Estimates, from a fitted model

We study Hg3AsSe4Cl, whose ML-estimated forbidden gap is 2.15 eV.